Throughout this document, values are a machine-learned model's estimates of what the named functional would produce, not calculations or measurements. Some random noise has been added.

Result for Ru(0001) bonded to BaO-ended cubic perovskite-type BaSnO3(001) with 4.9e14 atoms/cm² of N in between (remark: this method failed a lab check: a work of adhesion's change between two substrates), ML-estimated r2SCAN+rVV10 level, relaxed adhesion energy (work per area to split the interface, minimized over which surface keeps the impurity): 0.72 J/m².
Within the ML-estimated r2SCAN+rVV10 approximation, the interfacial work of separation (both surfaces relaxed, impurity retained by the one that binds it more strongly) for the interface between TiN(001) and WC-ended W2C(110) (ζ-Fe2N structure) containing a sheet density of 6.3e14 N atoms per cm² (remark: this method has passed no lab check, and failed one on pairs that react) takes the value about 1.4 J/m2.
Here the work of separation for an overlayer of TiN(001) on Si2N2O(110) (sinoite structure) with 0.39 ML of F at the buried interface (remark: not checked against measurements) is given by ML-estimated r2SCAN as 0.8 J/m².
In this work, the relaxed separation work for Os(0001)/δ-MoN-type MoN(10-10) with N at a dose of 1.2e15 cm^-2 between film and substrate (remark: not checked against measurements) at the ML-estimated r2SCAN level is 1.2 J/m².
What does ML-estimated r2SCAN+rVV10 give for the work of adhesion (energy per area to part the interface into relaxed surfaces, leaving the impurity where the energy is lower) of the interface between CuAu(101) and WO3(001) (monoclinic tungsten trioxide structure) containing 12.9 atoms of C per square nanometre (remark: this method failed a lab check: a work of adhesion's change between two substrates)? about 0.4 J/m².
For an overlayer of NiAl(110) on β-YF3-type YF3(010) with Zr at a dose of 1.2e15 cm^-2 at the buried interface (remark: not checked against measurements), the ML-estimated r2SCAN relaxed separation work (lower of the values for leaving the impurity on the film or on the substrate) is 0.7 J/m2.
What does ML-estimated r2SCAN+rVV10 give for the work of separation (relaxed, with the impurity staying on whichever surface gives the lower energy) of the Sn(100)-on-Pd2Si(11-21) (Fe2P structure) interface carrying 5.6 atoms of C per square nanometre (remark: this method has passed no lab check, and failed one on pairs that react)? 1.8 J/m2.
Result for an overlayer of Nb(110) on TiN(001) (rock salt structure) with F at an areal density of 13.4 nm^-2 at the buried interface (remark: not checked against measurements), ML-estimated r2SCAN level, relaxed work of separation (cost per unit area of detaching the film, with the impurity on the more favourable face): about 0.5 J/m2.
